Sn6Ge in P42/ncm was studied in ML-r²SCAN, where its modulus of rigidity equals 25.6 GPa. Within ML-r²SCAN, monoclinic Sr₆MgPtRh in C2 is found to have a modulus of rigidity of 10.8 GPa. Within ML-r²SCAN, SmGa2Si in R3m is found to have a modulus of rigidity of 52 GPa. triclinic C₁₈H₂₂N₄O₈ in P1̄ was studied in ML-r²SCAN, where its modulus of rigidity equals 6.6 GPa.